Machine-learning estimates for materials that may not exist (not simulated directly):

ML-r²SCAN run on non-crystalline Hf41Ni49Zr10 (remark: a learned potential made the glass) finished: density ρ = 11.52 g cm⁻³
ML-r2SCAN+rVV10 run on amorphous Al0.31Ca0.31Sn0.22In0.16O1.45 (remark: a learned potential made the glass) finished: density ρ = 4.57 g cm⁻³
ML-r²SCAN run on amorphous Co50B31Fe19 (remark: a learned potential made the glass) finished: density ρ = 7.79 g cm⁻³
ML-r2SCAN+rVV10 run on B0.55Ti0.4Ca0.05O1.675 glass (remark: a learned potential made the glass) finished: density ρ = 2.87 g cm⁻³
ML-r²SCAN run on amorphous Fe54Ni36Nb10 (remark: a learned potential made the glass) finished: density ρ = 8.27 g cm⁻³
ML-r2SCAN+rVV10 run on Al0.74Ti0.16Ba0.1OxNy glass (N/(N+O) = 0.35) (remark: a learned potential made the glass) finished: density ρ = 3.60 g cm⁻³
ML-r²SCAN run on Fe85N6P9 glass (remark: a learned potential made the glass) finished: density ρ = 7.28 g cm⁻³
ML-r2SCAN+rVV10 run on Fe5Ge50S5Se40 glass (remark: a learned potential made the glass) finished: density ρ = 4.74 g cm⁻³
ML-r2SCAN+rVV10 run on amorphous Si15S41Se44 (remark: a learned potential made the glass) finished: density ρ = 2.94 g cm⁻³
ML-r2SCAN+rVV10 run on Al0.71Ta0.29O1.79 glass (remark: a learned potential made the glass) finished: density ρ = 5.10 g cm⁻³
ML-r2SCAN+rVV10 run on Si0.84Mg0.16OxNy glass (N/(N+O) = 0.19) (remark: a learned potential made the glass) finished: density ρ = 2.55 g cm⁻³
ML-r²SCAN run on non-crystalline Al40Ni42P18 (remark: a learned potential made the glass) finished: density ρ = 5.22 g cm⁻³